ML estimates for materials that may not exist (not first-principles results)

Within ML-r2SCAN+rVV10, CuAlP2Se6 (2L) (remark: this method failed a lab check) is found to have a work of separation of 0.27 J/m².
NbOTe2 (2L) was studied in ML-r2SCAN+rVV10 (remark: this method failed a lab check), where its work of separation equals 0.35 J/m².
MgCl2 (2L) was studied in ML-r2SCAN+rVV10 (remark: this method failed a lab check), where its work of separation equals 0.17 J/m².
Pb(OH)2 (2L) was studied in ML-r2SCAN+rVV10 (remark: this method failed a lab check), where its work of separation equals 0.50 J/m².
Within ML-r2SCAN+rVV10, ZnBr2 (2L) (remark: this method failed a lab check) is found to have a work of separation of 0.19 J/m².
Within ML-r2SCAN+rVV10, HfTeS (2L) (remark: this method failed a lab check) is found to have a work of separation of 0.28 J/m².
Within ML-r2SCAN+rVV10, ThSe3 (2L) (remark: this method failed a lab check) is found to have a work of separation of 0.28 J/m².
Within ML-r2SCAN+rVV10, SiP2S6 (2L) (remark: this method failed a lab check) is found to have a work of separation of 0.26 J/m².
SnSeS (2L) was studied in ML-r2SCAN+rVV10 (remark: this method failed a lab check), where its work of separation equals 0.25 J/m².
ThS3 (2L) was studied in ML-r2SCAN+rVV10 (remark: this method failed a lab check), where its work of separation equals 0.28 J/m².
Nb2PdSe6 (2L) was studied in ML-r2SCAN+rVV10 (remark: this method failed a lab check), where its work of separation equals 0.35 J/m².
bilayer LiTa2Se4 was studied in ML-r2SCAN+rVV10 (remark: this method failed a lab check), where its work of separation equals 0.38 J/m².
HgCdAsBr (2L) was studied in ML-r2SCAN+rVV10 (remark: this method failed a lab check), where its work of separation equals 0.36 J/m².
Within ML-r2SCAN+rVV10, Ta2MnS6 (2L) (remark: this method failed a lab check) is found to have a work of separation of 0.33 J/m².
ScSe3 (2L) was studied in ML-r2SCAN+rVV10 (remark: this method failed a lab check), where its work of separation equals 0.38 J/m².
Within ML-r2SCAN+rVV10, bilayer V2NiSe4 (remark: this method failed a lab check) is found to have a work of separation of 0.38 J/m².